Machine-learning estimates, not calculations

Task: estimate the ML-predicted r2SCAN+rVV10 result for Pnma FeB(110) on F-43m ScNiSb(100) (remark: this method failed a lab check: work of separation).
Answer: work of separation 2.5 J/m²